Learned estimates of DFT results for possibly hypothetical materials:

Within ML-DFT (r2SCAN), CoGeF6 (space group #8) is found to have a ∂E_g/∂p of 7 meV/GPa.
Within ML-DFT (r2SCAN), ZrCu4P2 (space group P42/mnm) is found to have an interband contribution to ε_2 at 0.75 eV of 33.4.